Q: What does ML-HSE06 give for the Ni_Al defect in ordered Ga0.5Al0.5As (space group P-4m2) (remark: further charges may be stable)?
A: The transition level ε(0/−1) measured from the VBM is 0.39 eV.

Q: What does ML-HSE06 give for the Ag_Ta defect in TaAg3Se2O2 (space group Cmm2) (remark: further charges may be stable)?
A: The transition level ε(0/−1) measured from the VBM is 0.51 eV.

Q: What does ML-HSE06 give for the Sn_N defect in magnesium silicon nitride (space group Pbam) (remark: further charges may be stable)?
A: The transition level ε(0/−1) measured from the VBM is 2.99 eV.

Q: What does ML-HSE06 give for Sb on Se's site in Sb2Se3 (space group R-3m) (remark: further charges may be stable)?
A: The transition level ε(0/−1) measured from the VBM is 0.00 eV.

Task: estimate the ML-HSE06 result for the Al_Si defect in YDS (space group C2/m) (remark: further charges may be stable).
Answer: transition level ε(0/−1) measured from the VBM 1.06 eV

Q: What does ML-r²SCAN+rVV10 with HSE06 band edges give for the Au_Pb defect in plumbous oxide (space group Pbcm) (remark: further charges may be stable)?
A: The transition level ε(0/−1) measured from the VBM is 1.31 eV.

Q: What does ML-HSE06 give for the Li_Cd defect in GaCd2NaS4 (space group I-42m) (remark: further charges may be stable)?
A: The transition level ε(0/−1) measured from the VBM is 0.46 eV.

Q: What does ML-DD-RSH-CAM give for O vacancy in Cs4HfO4 (space group Ibam) (remark: further charges may be stable)?
A: The transition level ε(0/−1) measured from the VBM is 6.10 eV.

Q: What does ML-DD-RSH-CAM give for the Sc_Al defect in Al2Sc4O9 (space group P21/c) (remark: further charges may be stable)?
A: The transition level ε(0/−1) measured from the VBM is 6.84 eV.

Task: estimate the ML-r²SCAN with HSE06 band edges result for the Nb_Si defect in silicon(IV) oxide (space group P3221) (remark: further charges may be stable).
Answer: transition level ε(0/−1) measured from the VBM 6.35 eV

Task: estimate the ML-r²SCAN with HSE06 band edges result for the Nb_W defect in W2InCuO8 (space group C2/c) (remark: further charges may be stable).
Answer: transition level ε(0/−1) measured from the VBM 0.28 eV

Q: What does ML-DD-RSH-CAM give for the Co_Al defect in aluminium nitride (space group P63mc) (remark: further charges may be stable)?
A: The transition level ε(0/−1) measured from the VBM is 2.52 eV.